Rough figures, taken from calculations and perturbed at random

| Formula | Case | Theory | +1/-1 charge-state transition energy above the VBM [eV] |
|---|---|---|---|
| 4H-SiC | nearest-neighbor pair of an oxygen interstitial and a H_i interstitial | approximate HSE06 | 2 |